Output of a DFT surrogate for known or invented materials (not calculations).

Se40As33Si11Ge9S7 glass by an ML model of a learned potential → density ρ 3.79 g cm⁻³
SiO2-MgO glass (molar ratio 87:13) by an ML model of a learned potential → density ρ 2.25 g cm⁻³
amorphous La69Al23Si8 oxide by an ML model of a learned potential → density ρ 5.32 g cm⁻³
Se43Te30Si19As8 glass by an ML model of a learned potential → density ρ 4.06 g cm⁻³
SiO2-MgO-Sc2O3 glass (molar ratio 65.2:27.8:7) by an ML model of a learned potential → density ρ 2.58 g cm⁻³
Si0.85Al0.15O1.78N0.09 glass by an ML model of a learned potential → density ρ 2.30 g cm⁻³
amorphous As44Sr41Ti15 oxide by an ML model of a learned potential → density ρ 4.16 g cm⁻³
amorphous Sb67Sr30Al3 oxynitride with 38% N by an ML model of a learned potential → density ρ 4.78 g cm⁻³
Te68Ge25Ga7 glass by an ML model of a learned potential → density ρ 5.30 g cm⁻³
amorphous As24Si7Se46Te23 by an ML model of a learned potential → density ρ 4.40 g cm⁻³
SiO2-MgO-La2O3 glass (molar ratio 50.8:47.7:1.5) by an ML model of a learned potential → density ρ 2.76 g cm⁻³
Te51Ga27Sb22 glass by an ML model of a learned potential → density ρ 5.50 g cm⁻³
SiO2-Al2O3-MgO glass (molar ratio 83.7:8.7:7.6) by an ML model of a learned potential → density ρ 2.28 g cm⁻³
amorphous Mg51As21S21Te7 by an ML model of a learned potential → density ρ 3.40 g cm⁻³
Si0.41Al0.36Y0.23O1.44N0.18 glass by an ML model of a learned potential → density ρ 3.31 g cm⁻³
Al2O3-SiO2-TiO2 glass (molar ratio 62.6:24.4:13) by an ML model of a learned potential → density ρ 2.88 g cm⁻³
amorphous Si61Al39 oxynitride with 10% N by an ML model of a learned potential → density ρ 2.51 g cm⁻³
As55Te45 glass by an ML model of a learned potential → density ρ 5.28 g cm⁻³
Te77Si17Sb6 glass by an ML model of a learned potential → density ρ 5.04 g cm⁻³
SiO2-MgO glass (molar ratio 86:14) by an ML model of a learned potential → density ρ 2.26 g cm⁻³
Si0.54Sr0.46O0.9N0.42 glass by an ML model of a learned potential → density ρ 3.65 g cm⁻³
amorphous Sb78La22 oxynitride with 21% N by an ML model of a learned potential → density ρ 5.31 g cm⁻³
amorphous As78Sc22 oxide by an ML model of a learned potential → density ρ 3.57 g cm⁻³
amorphous Si76Sc24 oxynitride with 19% N by an ML model of a learned potential → density ρ 2.70 g cm⁻³
Se39Si25S24Ge12 glass by an ML model of a learned potential → density ρ 2.86 g cm⁻³
Se71As19Te10 glass by an ML model of a learned potential → density ρ 4.38 g cm⁻³
Al0.4Sc0.24Si0.22Mg0.14O0.77N0.51 glass by an ML model of a learned potential → density ρ 3.16 g cm⁻³
As39S38Sb17Si6 glass by an ML model of a learned potential → density ρ 3.78 g cm⁻³
SiO2-MgO glass (molar ratio 91:9) by an ML model of a learned potential → density ρ 2.22 g cm⁻³
amorphous Si27Se73 by an ML model of a learned potential → density ρ 3.20 g cm⁻³
amorphous Si46Y26Mg17Ti11 oxide by an ML model of a learned potential → density ρ 3.39 g cm⁻³
Si0.75Y0.25O0.98N0.6 glass by an ML model of a learned potential → density ρ 3.37 g cm⁻³